In place of calculations or measurements, all entries below give a machine-learned model's estimate of what the named method would yield. Some random noise has been added.

The value we adopt for the ML-predicted r2SCAN best-site segregation energy (interface minus semiconductor interior) of interstitial Cl at the interface of LaOs2 on Si(111) (remark: an idealized interface) is -3.2 eV.
Note that the ML-predicted r2SCAN bulk-to-interface transfer energy (dopant energy at the best interface site minus that in the semiconductor) for N at a site normally held by Si located at the Si(111)/Sr boundary (remark: an idealized interface) is -1.87 eV.
ML-predicted r2SCAN | the HfGe2/Si(001) interface with the B_Si substitutional defect (remark: an idealized interface) | interface segregation energy | about -1.1 eV
The value we adopt for the ML-predicted r2SCAN dopant segregation energy (positive if the dopant prefers the semiconductor interior to every interface site) of an interstitial Ti atom at the Si(001) face beneath a layer of Ca (remark: an idealized interface) is -0.9 eV.
Here the best-site segregation energy (interface minus semiconductor interior) for the Cr_i defect sitting between the Pt2Si film and the Si(111) surface (remark: an idealized interface) is given by ML-predicted r2SCAN as about -2.2 eV.
With ML-predicted r2SCAN, the segregation energy (energy change on moving the dopant from inside the semiconductor to its most stable interface site) for a single B atom replacing Ge at the plane of contact between Rh and Ge(001) (remark: an idealized interface) is about -0.5 eV.
We consider an extra W atom between lattice sites at the interface between Pt2Ge and Ge(111) (remark: an idealized interface), for which the ML-predicted r2SCAN solute segregation energy (energy with the dopant at its preferred interface site less that with it in the semiconductor) is -2.5 eV.
For substitutional S at an interface site in the Sc/Ge(001) stack (remark: an idealized interface), ML-predicted r2SCAN gives the segregation energy (energy change on moving the dopant from inside the semiconductor to its most stable interface site) as -3.7 eV.
When substitutional Zn sitting between the Ir2Si film and the Si(111) surface (remark: an idealized interface) is treated with ML-predicted r2SCAN, the best-site segregation energy (interface minus semiconductor interior) is -1.1 eV.
According to ML-predicted r2SCAN, the interface segregation energy for Ta (bcc) on Ge(001) with substitutional As at the interface (remark: an idealized interface) equals about -0.9 eV.
In ML-predicted r2SCAN, the segregation energy (best interface site versus semiconductor bulk, negative values favour pile-up) associated with the NbIr/Si(110) heterointerface hosting the P_Si substitutional defect (remark: an idealized interface) is -0.9 eV.
